Surrogate-model predictions

m-hafnium oxide, chromium–tantalum complex (Crᵢ–Ta_Hf)
functional: ML-predicted DFT-HSE06
remark: shallow levels aren't counted
transition level below conduction band (+1/0): 1.4 eV

wurtzite aluminum nitride, nickel–magnesium complex (Niᵢ–Mg_Al)
functional: estimated DFT-HSE06
binding energy (positive if they attract) (Mg_Al(-1) + Ni_i(0) → Mg_Al–Ni_i(-1)): 0.27 eV

2H-MoS2 (P63/mmc), Ti on Mo's site next to interstitial Fe
functional: ML-predicted DFT-HSE06
remark: shallow levels aren't counted
transition level above valence band (0/-1): 1.12 eV

4H-SiC (P63mc), Al on C's site next to Sn on Si's site
functional: ML-predicted DFT-HSE06
remark: shallow levels aren't counted
transition level above valence band (0/-1): 1.62 eV

wurtzite beryllium oxide (#186), chromium–antimony complex (Crᵢ–Sb_Be)
functional: estimated DFT-HSE06
remark: shallow levels aren't counted
transition level above valence band (-1/-2): 8.37 eV

MgO (magnesium oxide) (#225), vacancy–silver complex (Vac_Mg–Ag_Mg)
functional: ML-DFT-HSE06
binding energy (positive if they attract) (Ag_Mg(0) + v_Mg(-1) → Ag_Mg–v_Mg(-1)): 0.91 eV

rutile germanium dioxide, tellurium–nitrogen complex (Te_O–N_O)
functional: estimated DFT-HSE06
binding energy (positive if they attract) (N_O(0) + Te_O(+1) → N_O–Te_O(+1)): 1.31 eV

bixbyite In2O3 (Ia-3), Hf on In's site next to S on O's site
functional: estimated DFT-HSE06
binding energy (positive if they attract) (Fermi level at mid-gap): -0.75 eV

diamond (carbon), hydrogen–phosphorus complex (Hᵢ–P_C)
functional: surrogate DFT-HSE06
binding energy (positive if they attract) (P_C(+1) + H_i(-1) → P_C–H_i(0)): 1.49 eV

wurtzite GaN (P63mc), Be on Ga's site next to La on Ga's site
functional: estimated DFT-HSE06
binding energy (positive if they attract) (Be_Ga(-1) + La_Ga(0) → Be_Ga–La_Ga(-1)): 0.36 eV

diamond cubic silicon (#227), sodium–nitrogen complex (Naᵢ–Nᵢ)
functional: ML-predicted DFT-HSE06
remark: shallow levels aren't counted
transition level above valence band (+2/+1): 0.06 eV

ordered Hf₀.₅Zr₀.₅O₂ (#7), oxygen–barium complex (Oᵢ–Ba_Hf), atomically ordered alloy
functional: ML-predicted DFT-HSE06
remark: shallow levels aren't counted
transition level above valence band (+2/0): 0.92 eV

alpha-quartz SiO2 (P3221), Re on Si's site next to Sn on Si's site
functional: ML-predicted DFT-HSE06
binding energy (positive if they attract) (Re_Si(0) + Sn_Si(-1) → Re_Si–Sn_Si(-1)): 0.8 eV

ZrO2 (P42/nmc), Fe migration by the interstitial mechanism, tetragonal, charge 0
functional: ML-estimated DFT-HSE06
migration barrier: 1.59 eV

Al2O3 (C2/m), Na migration by the vacancy mechanism, θ-phase, on Al's site, paired with a vacancy of Al, charge -5
functional: surrogate DFT-r2SCAN
migration barrier: 2.69 eV

anatase TiO2 (I41/amd), Ca on Ti's site next to Ga on Ti's site
functional: estimated DFT-HSE06
binding energy (positive if they attract) (Ca_Ti(+1) + Ga_Ti(0) → Ca_Ti–Ga_Ti(+1)): 0.7 eV

fluorite ceria, scandium–beryllium complex (Sc_Ce–Be_Ce)
functional: estimated DFT-HSE06
remark: shallow levels aren't counted
transition level above valence band (+2/+1): 0.68 eV

InGaZnO₄ (IGZO) (#10), lutetium–boron complex (Lu_In–B_Ga), atomically ordered alloy
functional: ML-estimated DFT-HSE06
binding energy (positive if they attract) (B_Ga(0) + Lu_In(0) → B_Ga–Lu_In(0)): 0.12 eV

cubic zinc sulfide, zinc–antimony complex (Zn_S–Sb_Zn)
functional: ML-DFT-HSE06
binding energy (positive if they attract) (between neutral defects): 1.77 eV

zincite (zinc oxide), nitrogen–molybdenum complex (N_O–Mo_Zn)
functional: ML-predicted DFT-HSE06
binding energy (positive if they attract) (Fermi level at the valence band's top): -0.68 eV

bixbyite scandium oxide, tellurium–iron complex (Te_O–Fe_Sc)
functional: ML-estimated DFT-HSE06
remark: shallow levels aren't counted
transition level above valence band (+2/0): 2.01 eV

sinoite (disilicon dinitride oxide), zinc–selenium complex (Zn_Si–Se_N)
functional: ML-DFT-HSE06
binding energy (positive if they attract) (between neutral defects): 5.95 eV

zinc-blende AlAs (F-43m), S on As's site next to a vacancy of Al
functional: ML-estimated DFT-HSE06
binding energy (positive if they attract) (S_As(+1) + v_Al(0) → S_As–v_Al(+1)): 0.54 eV

zinc-blende Si₀.₅Ge₀.₅, defect pair of a vanadium interstitial and a germanium vacancy defect, atomically ordered alloy
functional: ML-DFT-HSE06
binding energy (positive if they attract) (v_Ge(0) + vanadium_i(+1) → v_Ge–vanadium_i(+1)): 2.22 eV

diamond-cubic germanium, sodium–aluminum complex (Naᵢ–Al_Ge)
functional: estimated DFT-HSE06
binding energy (positive if they attract) (between neutral defects): 1.13 eV

β-Si3N4 (P63/m), Hf on Si's site next to Re on Si's site
functional: ML-DFT-HSE06
remark: shallow levels aren't counted
transition level above valence band (+1/0): 2.71 eV

h-boron nitride, fluorine–boron complex (F_N–B_N)
functional: estimated DFT-HSE06
binding energy (positive if they attract) (B_N(-2) + F_N(0) → B_N–F_N(-2)): 1.47 eV

bixbyite yttrium oxide, indium–arsenic complex (In_Y–As_O)
functional: surrogate DFT-HSE06
remark: shallow levels aren't counted
transition level above valence band (+1/0): 2.36 eV

β-Ga2O3 (C2/m), Te on O's site next to interstitial Ga
functional: ML-estimated DFT-HSE06
binding energy (positive if they attract) (Te_O(+4) + Ga_i(+3) → Te_O–Ga_i(+7)): -2.3 eV

tetragonal rutile tin dioxide, gallium–bromine complex (Ga_Sn–Br_O)
functional: ML-DFT-HSE06
binding energy (positive if they attract) (Br_O(+1) + Ga_Sn(0) → Br_O–Ga_Sn(+1)): 1.18 eV

CuAu-I ordered In₀.₅Ga₀.₅As (#115), carbon–barium complex (Cᵢ–Ba_In), atomically ordered alloy
functional: surrogate DFT-HSE06
binding energy (positive if they attract) (Ba_In(-1) + C_i(+2) → Ba_In–C_i(+1)): 1.06 eV